{"formula": "film of rhombohedral MgCN2(01-12) on orthorhombic MgSiN2(010)", "xc": "ML-r2SCAN+rVV10 with HSE06 band edges", "valence band offset of MgCN2 with respect to MgSiN2 [eV]": -0.31}
{"formula": "delafossite PtCoO2(0001) on a MAX-phase Sc2GaC(0001) substrate", "xc": "ML-r2SCAN+rVV10", "remark": "this method failed a lab check", "interfacial work of separation [J m⁻²]": 6.44}